Learned estimates of DFT results for materials that may not exist.

We ran ML-r2SCAN on C₂SrTi₂ in I4/mmm, no. 139 and found that its reflectivity at the dip is 27.8 %.
When Au₂EuSb₂ in I4/mmm, no. 139 is calculated with ML-r2SCAN, the reflectivity at the dip is 49.4 %.
We ran ML-r2SCAN on YbPrZn8Ag2 in Pm and found that its reflectivity at the dip is 59.5 %.
When Os₃WZr₃ in R-3, no. 148 is calculated with ML-r2SCAN, the reflectivity at the dip is 53.4 %.
When CuIn₇TiZn in I4/mmm, no. 139 is calculated with ML-r2SCAN, the reflectivity at the dip is 70.2 %.
When GeThZr in P4/nmm, no. 129 is calculated with ML-r2SCAN, the reflectivity at the dip is 48.9 %.
When AlCuSr₂ in Pmm2, no. 25 is calculated with ML-r2SCAN, the reflectivity at the dip is 44.0 %.
We ran ML-r2SCAN on GdPdTl in P-62m, no. 189 and found that its reflectivity at the dip is 44.7 %.
We ran ML-r2SCAN on Ba₂Pt₂Rh in Immm, no. 71 and found that its reflectivity at the dip is 42.4 %.
When CaMgCu10 in Pmmm is calculated with ML-r2SCAN, the reflectivity at the dip is 56.5 %.
We ran ML-r2SCAN on Cu2CaSi in F-43m and found that its reflectivity at the dip is 41.6 %.
We ran ML-r2SCAN on BaOsS3 in Pm-3m and found that its reflectivity at the dip is 19.6 %.
When V5NbB6 in C2/m is calculated with ML-r2SCAN, the reflectivity at the dip is 46.1 %.
We ran ML-r2SCAN+rVV10 on PbS₃Sc₄ in I4/mmm, no. 139 and found that its reflectivity at the dip is 35.3 %.
We ran ML-r2SCAN on AuCoSb₂ in P-3m1, no. 164 and found that its reflectivity at the dip is 49.5 %.
When MgCoPd2 in I4/mmm is calculated with ML-r2SCAN, the reflectivity at the dip is 54.5 %.